# Values estimated by a neural network for known or invented materials (not first-principles results)

Calculations on Zr8GeSi7O32 (I-4) with ML-PBE0 yield a predicted VBM–CBM gap of 6.71 eV.

Calculations on CsRb2TaPo4 (I-42m) with ML-HSE06 yield a predicted VBM–CBM gap of 1.70 eV.

With ML-HSE06, we obtain for K3PaWN2O11 (Cc) a predicted VBM–CBM gap of 3.91 eV.

With ML-HSE06, we obtain for Rb12NaInCu2O9 (P2) a predicted VBM–CBM gap of 2.43 eV.